The (100) surface of PbTi2O5 [Pbam] was studied in ML-r2SCAN+U, where its E$_{surf}$ equals 0.58 J m⁻². The point defect Sn$_{N}$ in orthorhombic Sr$_{2}$BN$_{2}$F [Pnma] was studied in ML-DD-RSH-CAM (remark: further charges may be stable), where its charge-state transition level (0/+1) referenced to the VBM equals 2.19 eV. Within ML-r2SCAN+rVV10, the Ce(001)/wolframite-structured MgWO$_{4}$(010) interface (remark: this method failed a lab check) is found to have a work of separation of 1.54 J m⁻². Within ML-r²SCAN, the (0001) surface of Pd9Ti12Se8Te16 [R-3m] is found to have a workfunction of 4.80 eV. Within ML-r2SCAN+rVV10, amorphous Sn55Mg45 oxide (remark: a learned potential made the glass) is found to have a material density of 5.42 g cm⁻³. monoclinic LaP$_{3}$O$_{9}$ [C2/m] was studied in ML-r²SCAN, where its compression modulus equals 57 GPa. Within ML-r²SCAN, glassy Ge$_{0.14}$Si$_{0.23}$Te$_{0.63}$ (remark: a learned potential made the glass) is found to have a static k value of 13.9. BiNbO4 [I41/a] was studied in ML-HSE06, where its electronic contribution to the dielectric constant equals 5.38. Within ML-r2SCAN+rVV10, the (001) face of tetragonal Pd$_{2}$Bi$_{2}$Ga$_{3}$Zr$_{4}$Sr [I4$_{1}$/amd] is found to have a workfunction of 2.40 eV. MgNb14Sn [P4/mmm] was studied in ML-r²SCAN, where its predicted VBM–CBM gap equals 0.00 eV. orthorhombic Be$_{2}$K$_{2}$SbAs [Cmce] was studied in ML-r2SCAN+rVV10, where its predicted VBM–CBM gap equals 1.46 eV. Within ML-r2SCAN+rVV10 with HSE06 band edges, the SrO$_{2}$(001)/CuBSe$_{2}$(101) heterojunction is found to have a VBM of SrO$_{2}$ relative to CuBSe$_{2}$ of -1.67 eV. Within ML-HSE06+SOC, InGaAs (In content 68.75%)/MgSe, pseudomorphic on GaAs(110) (remark: this method failed a lab check) is found to have a VBM of In$_{0.6875}$Ga$_{0.3125}$As relative to MgSe of 1.98 eV. glassy Si$_{0.11}$Sb$_{0.17}$Se$_{0.46}$S$_{0.26}$ was studied in ML-HSE06 (remark: a learned potential made the glass), where its predicted band gap E$_{g}$ excluding band-tail states equals 2.17 eV. Within ML-r2SCAN+U, Fe and Sb on each other's sites in Sr2FeSbO6 [P21/c] (charge: 0) is found to have a formation energy of a close antisite pair of 1.10 eV. Within ML-r2SCAN+rVV10, the Ag(111)/Al-ended 211 MAX-structured Ta$_{2}$AlC(0001) interface (remark: this method failed a lab check) is found to have a work of separation of 2.68 J m⁻². Within ML-r²SCAN, the (010) face of orthorhombic AlVZr [Imma] is found to have a workfunction of 4.01 eV. The (103) face of tetragonal In$_{8}$IrCa$_{2}$ [P4/mmm] was studied in ML-r²SCAN, where its workfunction equals 3.79 eV. Within ML-r2SCAN with HSE06 band edges, the point defect Y$_{La}$ in tetragonal MoLa$_{2}$O$_{6}$ [I4$_{1}$/acd] (in the growth limit that most favours this defect) (remark: further charges may be stable) is found to have a defect formation energy E^f for a mid-gap Fermi level of 0.25 eV. monoclinic ScSi$_{3}$N$_{5}$ [P2$_{1}$/m] was studied in ML-r²SCAN, where its average electron effective mass equals 2.75 m0. Within ML-r²SCAN, trigonal RhFe$_{5}$Al$_{8}$La$_{16}$ [P3m1] is found to have an electrical resistivity at 300 K of 272 micro-ohm cm. the amorphous Tm$_{0.8}$Ti$_{0.2}$O$_{1.6}$–Ge interface was studied in ML-r2SCAN with hybrid band edges (remark: a learned potential made the glass; this method failed a lab check; 4f levels left out), where its conduction-band offset ΔE$_{c}$ (Tm$_{0.8}$Ti$_{0.2}$O$_{1.6}$ relative to Ge) equals 2.48 eV. A dilute Si solute in Rh [Fm-3m] was studied in ML-r²SCAN, where its heat of solution ΔH$_{sol}$ from the pure element equals -1.57 eV. Within ML-HSE06, rhombohedral Dy$_{3}$SmLi$_{4}$Se$_{8}$ [R$\bar{3}$m] is found to have an electronic contribution to the dielectric constant of 5.99.